Machine-learning estimates, not calculations

estimated HSE06 predicts that Sc_Si with a neighbouring V_Si in charge state +3 in SiC (4H) has a migration barrier of 4.6 eV.

ML-HSE06 gives Mn occupying one Hf site with a single Nb atom replacing Hf as its nearest neighbour in m-HfO2 a binding energy (positive if they attract) (Mn_Hf(+1) + Nb_Hf(+1) → Mn_Hf–Nb_Hf(+2)) of -0.08 eV.

surrogate HSE06 gives interstitial germanium diffusion in ZrO2 [P42/nmc] (tetragonal, charge 0) a migration enthalpy of 1.25 eV.